Within ML-DFT (r2SCAN), Y5MgAg2 [Pbam] is found to have a mean imaginary part of the interband dielectric function from 800 to 2500 nm of 37.0. Within ML-DFT (r2SCAN), Al3Ni3Sn3Au [P2/c] is found to have a mean imaginary part of the interband dielectric function from 800 to 2500 nm of 35.4.